Machine-learning estimates, not calculations

Interstitial iron (Fe_i) diffusion in θ-aluminum oxide in C2/m (charge state 0) was studied in estimated DFT-r2SCAN, where its migration barrier equals 0.18 eV.

Within estimated DFT-HSE06, Ca on Hf's site next to interstitial Cu in HfZrO4 in Pc (an ordered alloy) is found to have a pairing energy (positive if bound) for neutral pair from neutral constituents of 6.12 eV.